# Approximate values from a learned model for real and hypothetical materials

ML-DFT-r2SCAN predicts that Rh2OF4 in C2/c has an αh of 1.3.
ML-DFT-r2SCAN gives Ba8NbAl2SbO16 in P-1 an αh of 7.
ML-DFT-r2SCAN gives CsKAs in P63/mmc an αh of 3.1.
ML-DFT-r2SCAN gives Li2In2B2As4O16(OH)2 in P-1 an αh of 7.
ML-DFT-r2SCAN predicts that BaGe2NbN5 in P63mc has an αh of 2.3.
ML-DFT-r2SCAN predicts that Pr2SnO4(CN2) in P-1 has an αh of 5.
ML-r²SCAN+rVV10 and r²SCAN predicts that SbTe2 in C2/m has an αh of 0.6.
ML-DFT-r2SCAN gives Mg3Cu8NiGe4O16 in I4/m an αh of 3.
ML-r²SCAN+rVV10 and r²SCAN gives zinc indium selenide in I-42m an αh of 0.9.
ML-DFT-r2SCAN predicts that Y4P2Te3 in C2/m has an αh of 0.8.
ML-DFT-r2SCAN gives KDy(ZrO3)2 in C2/c an αh of 6.
ML-DFT-r2SCAN predicts that ScNaOTe in P4/nmm has an αh of 1.8.